Within ML-DFT (r2SCAN), Zr6MnFe5 [Immm, #71] is found to have an interband contribution to ε_2 at 2 eV of 20.